Surrogate-model predictions

1. La2O3, As_O bound to a nearest-neighbour O vacancy with charge +1, hexagonal: surrogate r2SCAN diffusion barrier 1.25 eV
2. InGaZnO4 (space group P2/m), interstitial B diffusion, ordered crystalline, charge -1: estimated HSE06 hopping barrier for long-range diffusion 1.52 eV
3. AlAs (space group F-43m), -4 state of Cd_Al with a neighbouring V_Al, zinc-blende: estimated r2SCAN migration enthalpy 1.9 eV
4. germanium, interstitial K atoms with charge +1: estimated r2SCAN hopping barrier for long-range diffusion 1.32 eV
5. TiO2, -1 state of interstitially diffusing As, rutile: ML-estimated r2SCAN kinetic barrier to long-range diffusion 1.09 eV
6. wurtzite GaN, interstitial Ti atom with charge 0: ML-estimated r2SCAN long-range migration barrier 1.96 eV
7. ZrO2 (space group P21/c), Ge migration by the interstitial mechanism, monoclinic, charge -2: estimated r2SCAN hopping barrier for long-range diffusion 1.92 eV
8. rock-salt MgO, Pt interstitial carrying total charge +1: ML-estimated HSE06 migration barrier 0.82 eV
9. polar orthorhombic HfO2, interstitially diffusing Ti [0]: ML-estimated r2SCAN migration energy 2.28 eV
10. BN (space group F-43m), Co migration by the interstitial mechanism, zinc-blende, charge 0: estimated r2SCAN migration barrier 0.88 eV
11. Sc2O3, Na on Sc moving with a neighbouring V_Sc in the -5 charge state, bixbyite: estimated r2SCAN activation energy for migration 2.34 eV
12. SnO (space group P4/nmm), vanadium migration by the interstitial mechanism, tetragonal, charge +1: ML-predicted HSE06 hybrid DFT migration barrier 0.91 eV